Surrogate-model predictions

Q: What does ML-estimated HSE06 give for the nearest-neighbour pair of Zr at a site normally held by In and an extra Li atom between lattice sites in bixbyite In2O3?
A: The binding energy (positive if they attract) (Zr_In(+1) + Li_i(+1) → Zr_In–Li_i(+2)) is -0.35 eV.

Q: What does ML-estimated HSE06 give for Zn at a C site beside substitutional S on the C sublattice in 3C-SiC?
A: The binding energy with pair and constituents neutral is 3.58 eV.